Estimates only: a machine-learned model predicted what each named method would give, and no value below is a calculation or measurement. Some random noise has been added.

For a single Zn interstitial at an interface site in the amorphous Al2Ti2O7/Si(001) stack (remark: an idealized interface; a learned potential made the glass), the ML-r2SCAN bulk-to-interface segregation energy is -1.3 eV.
Method: ML-r2SCAN+rVV10; property: relaxed work of separation; structure: the Tl(0001)/sinoite-type Si2N2O(110) boundary decorated with Cl at 1.30 monolayer coverage (remark: this method failed its lab check); value: 0.7 J/m².
This section concerns the nearest-neighbour configuration of a vacancy left by a missing O atom and Cu substituting for Al in rhombohedral LaAlO3, whose binding energy (drop in energy from two distant neutral defects to one neutral pair) in ML-HSE06 is 6.1 eV.
Question: For one Au atom in an interstitial position sitting between the Hf film and the Si(001) surface (remark: an idealized interface), what is the interfacial segregation energy (energy at the preferred interface site, taking the semiconductor interior as zero) in ML-r2SCAN? Answer: -3.40 eV.
